Source of all values: a machine-learned model estimating the named method's output, not calculations or measurements. Some random noise has been added.

For a system consisting of the first-neighbour pair formed by C at a site normally held by Ge and Y on the Ge sublattice in germanium, the ML-HSE06 neutral binding energy (referenced to the two isolated neutral defects, positive if pairing is favoured) is about 1.5 eV.
With ML-r2SCAN, the interface segregation energy (lowest-energy interface site minus semiconductor bulk site) for the Pb (fcc)/Si(110) heterointerface hosting a single Cr interstitial (remark: an idealized interface) is -1.1 eV.
Within the ML-HSE06 approximation, the neutral binding energy (referenced to the two isolated neutral defects, positive if pairing is favoured) for the nearest-neighbour configuration of the P-on-N substitution and P on the Ga sublattice in wurtzite GaN takes the value about 1.1 eV.
The value we adopt for the ML-HSE06 neutral-pair binding energy (positive when the pair is more stable than its separate neutral parts) of a substitutional Au atom and the F_i defect on neighbouring sites in Si is 1.1 eV.
